Compound & Space group & Theory & Remark & Result \\
\hline
amorphous Ge56Ti18Zr18W8 oxide & - & ML-r2SCAN+rVV10 & a learned potential made the glass & formation energy -2.35 eV atom⁻¹ \\
C6H5ClN2O & P21/c & ML-r2SCAN+rVV10 & - & predicted band gap 3.02 eV \\
LaSeF & Pnma & ML-r2SCAN and r2SCAN+rVV10 & - & static k value 16.4 \\
R3m GeTe(11-20) on F-43m ZnS(110), fit 2 & - & ML-r2SCAN+rVV10 with HSE06 band edges & - & barrier height for holes going from GeTe to ZnS 1.74 eV \\